Machine-learning estimates, not calculations

Se on As's site next to a vacancy of As in zinc-blende GaAs (space group F-43m) was studied in estimated HSE06, where its pairing energy for neutral pair from neutral constituents (energy released on pairing) equals 1.3 eV.
Within surrogate HSE06, Na on Hf's site next to Ti on Hf's site in monoclinic HfO2 (space group P21/c) is found to have a pairing energy for (Na_Hf–Ti_Hf) (q = +1) formed from Na_Hf (q = +1) + Ti_Hf (q = 0) (energy released on pairing) of 0.37 eV.
Within ML-HSE06, a complex of niobium at the beryllium position and zinc at the beryllium position (Nb_Be–Zn_Be) in α-BeO is found to have a pairing energy for (Nb_Be–Zn_Be) (q = -3) formed from Nb_Be (q = -1) + Zn_Be (q = -2) (energy released on pairing) of 0.62 eV.
O on P's site next to Sb on Ga's site in zinc-blende GaP (space group F-43m) was studied in ML-predicted HSE06, where its pairing energy for (O_P–Sb_Ga) (q = -1) formed from O_P (q = -1) + Sb_Ga (q = 0) (energy released on pairing) equals 1.33 eV.
Within estimated HSE06, a complex of boron at the silicon position and carbon at the nitrogen position (B_Si–C_N) in beta-Si₃N₄ (space group P6₃/m) (remark: shallow levels aren't counted) is found to have an E(−/2−) - E_VBM of 3.25 eV.
Within ML-HSE06, a complex of silver at the zirconium position and magnesium at the zirconium position (Ag_Zr–Mg_Zr) in ordered Hf₀.₅Zr₀.₅O₂ (space group Pc) (chemically ordered alloy) (remark: shallow levels aren't counted) is found to have an E(2−/3−) - E_VBM of 1.57 eV.
Within ML-predicted HSE06, N on O's site next to interstitial O in beta-Ga2O3 (space group C2/m) is found to have a pairing energy for (N_O–Oᵢ) (q = 0) formed from N_O (q = 0) + Oᵢ (q = 0) (energy released on pairing) of 0.65 eV.
A complex of carbon at the nitrogen position and interstitial lithium (C_N–Liᵢ) in h-BN was studied in ML-HSE06, where its pairing energy for (C_N–Liᵢ) (q = +1) formed from C_N (q = 0) + Liᵢ (q = +1) (energy released on pairing) equals 0.22 eV.
Phosphorus hopping between interstitial positions in gallium nitride GaN (charge state +1) was studied in ML-predicted r2SCAN, where its migration barrier equals 1.21 eV.
Diffusion of gallium-site scandium via gallium vacancies in gallium antimonide GaSb (charge state -1) was studied in surrogate r2SCAN, where its migration barrier equals 1.74 eV.
A complex of silicon at the oxygen position and interstitial nitrogen (Si_O–Nᵢ) in anatase TiO₂ (space group I4₁/amd) was studied in surrogate HSE06, where its pairing energy for Fermi level at the host's own trapped hole's level (energy released on pairing) equals -4.03 eV.
Within surrogate HSE06, a complex of silicon at the zirconium position and interstitial zirconium (Si_Zr–Zrᵢ) in m-ZrO₂ (remark: shallow levels aren't counted) is found to have an E_CBM - E(−/2−) of 0.27 eV.
A complex of interstitial chromium and interstitial nickel (Crᵢ–Niᵢ) in aluminum nitride AlN was studied in ML-estimated HSE06, where its pairing energy for (Crᵢ–Niᵢ) (q = -1) formed from Crᵢ (q = -1) + Niᵢ (q = 0) (energy released on pairing) equals 0.84 eV.
Within ML-predicted HSE06, a complex of rhenium at the calcium position and yttrium at the calcium position (Re_Ca–Y_Ca) in fluorite CaF₂ (remark: shallow levels aren't counted) is found to have an E(+/0) - E_VBM of 7.57 eV.
Silicon hopping between interstitial positions in bixbyite Y₂O₃ (charge state +2) was studied in ML-r2SCAN, where its migration barrier equals 1.64 eV.
Ga on Ge's site next to Ta on Ge's site in α-quartz GeO2 (space group P3121) was studied in estimated HSE06 (remark: shallow levels aren't counted), where its E_CBM - E(+/0) equals 4.77 eV.
Within ML-estimated r2SCAN, Li migration by the vacancy mechanism in BAs (space group F-43m) (zinc-blende, on B's site, paired with a vacancy of B, charge +1) is found to have a migration barrier of 3.02 eV.
Interstitial Na next to interstitial O in alpha-quartz SiO2 (space group P3221) was studied in ML-HSE06 (remark: shallow levels aren't counted), where its E(0/−) - E_VBM equals 3.26 eV.
Within surrogate HSE06, Sn on Ge's site next to interstitial F in diamond-cubic Ge (space group Fd-3m) is found to have a pairing energy for (Sn_Ge–Fᵢ) (q = +1) formed from Sn_Ge (q = 0) + Fᵢ (q = +1) (energy released on pairing) of -0.02 eV.
A complex of arsenic at the oxygen position and carbon at the oxygen position (As_O–C_O) in tetragonal rutile SnO₂ was studied in ML-predicted HSE06, where its pairing energy for (As_O–C_O) (q = +5) formed from As_O (q = +1) + C_O (q = +4) (energy released on pairing) equals 2.19 eV.
Within ML-r2SCAN, cobalt hopping between interstitial positions in Si (charge state -1) is found to have a migration barrier of 0.35 eV.
Within ML-predicted r2SCAN, diffusion of scandium-site niobium via scandium vacancies in bixbyite Sc₂O₃ (charge state -1) is found to have a migration barrier of 3.15 eV.
Within ML-HSE06, a complex of carbon at the selenium position and interstitial nitrogen (C_Se–Nᵢ) in zinc selenide ZnSe is found to have a pairing energy for neutral pair from neutral constituents (energy released on pairing) of 2.35 eV.
A complex of fluorine at the oxygen position and magnesium at the silicon position (F_O–Mg_Si) in Si₂N₂O (space group Cmc2₁) was studied in estimated HSE06 (remark: shallow levels aren't counted), where its E(−/3−) - E_VBM equals 5.7 eV.